Estimates for ideal, clean interfaces

- P-3m1 Co2AlSi2(11-20) on Pn-3m SiC2N4(110): estimated r2SCAN+rVV10 (remark: this method failed a lab check: work of separation) work of separation 0.7 J m⁻²